Estimated by a model fitted to DFT

Formula; System; Method; Pairing energy for Mo(Hf) (q = +2) + V(Hf) (q = -4) ⇌ (Mo(Hf)-V(Hf)) (q = -2) (positive means attraction) [eV]
m-hafnium(IV) oxide; V(Hf)-Mo(Hf) complex; ML-estimated HSE06; 2.48